Estimated by a model fitted to DFT

According to surrogate r2SCAN, Cu in interstitial configuration carrying total charge 0 in 4H-SiC has a hopping barrier for long-range diffusion of 1.28 eV.